| Crystal | Space group | Functional | Maximum integrated spin magnetization within an atomic sphere [Bohr magnetons] |
|---|---|---|---|
| Mn4Pd2Ga2N | P4/mmm | ML-r²SCAN | 3.50 |
| Sc3Mn7Sb7Rh47 | Pm | ML-r²SCAN | 3.86 |
| Ba2La2CuTeO8 | P-1 | ML-r2SCAN+U | 0.62 |
| Sc2Al3Cr6Co9Ir10 | Cmcm | ML-r²SCAN | 2.28 |